Fe₅N₄Pt (space group P4/mmm, no. 123) was studied in ML-r²SCAN, where its formation enthalpy equals 0.0 eV per atom.
amorphous Dy0.7Zn0.3O1.35 on Si was studied in ML-r2SCAN with hybrid band edges (remark: a learned potential made the glass; this method failed a lab check; 4f levels left out), where its conduction band offset (Dy₀.₇Zn₀.₃O₁.₃₅ relative to Si) equals 1.0 eV.
Within ML-HSE, In₂SiS₅ (space group C2/m, no. 12) is found to have an estimated band gap of 2.3 eV.
RuNi₃ (space group P4/mmm, no. 123) was studied in ML-GGA-PBEsol, where its ρ(300 K) equals 8 μΩ·cm.
Within ML-r2SCAN+rVV10 and PBEsol+U, Cd₄SeS₃ (space group P4̄m2, no. 115) is found to have an ε_∞ of 6.3.
Within ML-r2SCAN+D4, the TiSe₂(0001) surface (space group P3̄m1, no. 164) is found to have an ionization energy of 5.6 eV.
the 3C-SiC–amorphous Ba₀.₈Ga₀.₂S₀.₈N₀.₂ interface was studied in ML-r2SCAN with hybrid band edges (remark: a learned potential made the glass; this method failed a lab check), where its conduction band offset (Ba₀.₈Ga₀.₂S₀.₈N₀.₂ relative to 3C-SiC) equals 1.3 eV.
Within ML-r²SCAN, crystalline Zn3Rh on amorphous HfO2 (remark: a learned potential made the glass; this method failed a lab check) is found to have an EWF of 4.1 eV.
a-In₀.₂₅Se₀.₇₁S₀.₀₄ was studied in ML-r2SCAN+rVV10 (remark: a learned potential made the glass), where its formation energy per atom equals -0.3 eV per atom.
Within ML-r2SCAN+rVV10 with HSE06 band edges, orthorhombic Ru₄Si₃(001) on a cubic CaF₂(110) substrate (remark: this method failed a lab check) is found to have an n-type barrier height of 3.5 eV.
Within ML-r2SCAN+rVV10, VSi₇Ge₃O₁₀ (space group Pc, no. 7) is found to have an estimated band gap of 0.5 eV.
LiTmO₂ (space group R3̄m, no. 166) was studied in ML-HSE (remark: 4f levels left out), where its estimated band gap equals 6.1 eV.